formula & theory & density [g/cm³] \\
\hline
amorphous Si76Ca15Sc9 oxynitride with 36% N & an ML model of a learned potential & 2.84 \\
non-crystalline Se$_{65}$Ga$_{35}$ & an ML model of a learned potential & 4.47 \\
non-crystalline Ga$_{45}$Ge$_{30}$As$_{25}$ & an ML model of a learned potential & 4.87 \\
non-crystalline Si$_{0.58}$Sr$_{0.28}$Y$_{0.14}$O$_{1.28}$N$_{0.24}$ & an ML model of a learned potential & 3.53 \\
non-crystalline Y$_{2}$O$_{3}$-doped SiO$_{2}$ (5.8 mol% Y$_{2}$O$_{3}$) & an ML model of a learned potential & 2.46 \\
amorphous Y60As40 oxynitride with 12% N & an ML model of a learned potential & 4.78 \\
non-crystalline Al$_{2}$O$_{3}$-SiO$_{2}$-Sc$_{2}$O$_{3}$ (37.8 mol% Al$_{2}$O$_{3}$ and 2.1 mol% Sc$_{2}$O$_{3}$, balance SiO$_{2}$) & an ML model of a learned potential & 2.57 \\
amorphous Al49La21Sb15Y15 oxide & an ML model of a learned potential & 4.43 \\
non-crystalline Se$_{32}$Sb$_{27}$Te$_{25}$Ge$_{16}$ & an ML model of a learned potential & 5.28 \\
non-crystalline Si$_{0.5}$Mg$_{0.38}$Ti$_{0.12}$O$_{0.97}$N$_{0.43}$ & an ML model of a learned potential & 2.87 \\
amorphous Si13As5Te48Se34 & an ML model of a learned potential & 4.58 \\
amorphous Ga27Si20S44Se9 & an ML model of a learned potential & 2.96 \\
non-crystalline SrO-Ta$_{2}$O$_{5}$-SiO$_{2}$ (29.9 mol% SiO$_{2}$ and 14.9 mol% Ta$_{2}$O$_{5}$, balance SrO) & an ML model of a learned potential & 4.99 \\
non-crystalline Te$_{70}$Ge$_{22}$Sb$_{8}$ & an ML model of a learned potential & 5.52 \\
amorphous Ti49Si27Sr12Y12 oxynitride with 20% N & an ML model of a learned potential & 4.02 \\
non-crystalline Se$_{56}$Te$_{44}$ & an ML model of a learned potential & 5.00 \\
amorphous As86Ti14 oxynitride with 40% N & an ML model of a learned potential & 4.11 \\
non-crystalline SiO$_{2}$-Y$_{2}$O$_{3}$-La$_{2}$O$_{3}$-Al$_{2}$O$_{3}$ (21.1 mol% Y$_{2}$O$_{3}$, 10.6 mol% La$_{2}$O$_{3}$ and 9.2 mol% Al$_{2}$O$_{3}$, balance SiO$_{2}$) & an ML model of a learned potential & 3.99 \\
non-crystalline Al$_{2}$O$_{3}$-SiO$_{2}$-Ta$_{2}$O$_{5}$-Y$_{2}$O$_{3}$ (40.9 mol% Al$_{2}$O$_{3}$, 12.6 mol% Ta$_{2}$O$_{5}$ and 3.9 mol% Y$_{2}$O$_{3}$, balance SiO$_{2}$) & an ML model of a learned potential & 3.71 \\
amorphous Sr55Ge26Ta19 oxide & an ML model of a learned potential & 5.00 \\
amorphous Ge19Sb16Te27S38 & an ML model of a learned potential & 4.27 \\
non-crystalline S$_{66}$Si$_{20}$As$_{14}$ & an ML model of a learned potential & 2.04 \\
non-crystalline Si$_{0.87}$Mg$_{0.13}$O$_{1.48}$N$_{0.26}$ & an ML model of a learned potential & 2.43 \\
non-crystalline Te$_{54}$Si$_{27}$Se$_{19}$ & an ML model of a learned potential & 4.15 \\